Approximate values: calculated results with some random noise added.

Q: What is the approximate HSE06 + SOC segregation energy E_seg from the bulk for substitutional P on Si site 1 of plane 4, with 4 Si nearest neighbors, in sample 1 of an amorphous Co0.50Si0.50 contact to Si? A: about -0.6 eV.
According to approximate DFT (r2SCAN), the unrelaxed work of adhesion for the Al2O3–crystalline TiZrC2 interface, with 7 O/nm² at the interface (remark: a learned potential made the glass) equals about 2.05 J m⁻².
The approximate DFT (r2SCAN) (0/1-) thermodynamic transition level above the valence band edge for a C substitutional on Al (C_{Al}) in α-aluminium oxide (R-3c) is 4.1 eV.
Within the approximate PBE0 approximation, the (2+/0) thermodynamic transition level above the valence band edge for the C-C pair (C_{Al}–C_{Al}) in alpha-aluminium oxide (remark: the host may rearrange around C_Al–C_Al(0); C_Al–C_Al(0) may not be converged) takes the value about 3.34 eV.
If you need the binding energy (neutral pair from neutral constituents, > 0 is attractive) for the Ga-Zn pair (Ga_{As}–Zn_{Ga}) in zinc blende gallium monoarsenide (F-43m), approximate hybrid DFT (HSE06) gives about 0.80 eV.
With approximate hybrid DFT (HSE06), the metastable (1+/0) thermodynamic transition level below the conduction band edge for the N-N pair (N_{O}–N_{O}) in bixbyite scandium(III) oxide is about 2.6 eV.
With approximate r²SCAN with HSE06 band edges, the p-type SBH for Ge(001) covered by Hf3Rh5 (remark: this method failed its lab check) is about -0.1 eV.
Approximate r²SCAN (VASP, unrelaxed) predicts the electron SBH shift for substitutional Se on Si site 1 of plane 1, with 4 Si nearest neighbors, in sample 20 of an amorphous Ti0.50Si0.50 contact to Si to be about -0.59 eV.
